Machine-learning estimates, not calculations

crystal & method & remark & work of separation W$_{sep}$ [J/m²] \\
\hline
AgAlSe$_2$(101) (I-42d) on InAs(100) (F-43m) & estimated r2SCAN+rVV10 & - & 0.76 \\
Zr$_5$Te$_6$(10-10) (P-3m1) on Ni$_2$Ge(100) (Pnma) & estimated r2SCAN+rVV10 & - & 1.89 \\
P6222 TaGe2(10-10) on I4/mmm Ca4As2O(103) & estimated r2SCAN+rVV10 & this method failed a lab check: work of separation & 1.68 \\
TiSi(001) (Pnma) on BeSe(111)A (F-43m) & estimated r2SCAN+rVV10 & this method failed a lab check: work of separation & 1.21 \\
YRh$_2$(111) (Fd-3m) on Ba$_4$As$_2$O(101) (I4/mmm) & estimated r2SCAN+rVV10 & this method failed a lab check: work of separation & 1.72 \\
NaBr(110) (Fm-3m) on LaInO$_3$(100) (Pnma) & estimated r2SCAN+rVV10 & - & 0.91 \\
Cs$_2$S(100) (Pnma) on Si(100) (Fd-3m) & estimated r2SCAN+rVV10 & - & 0.88 \\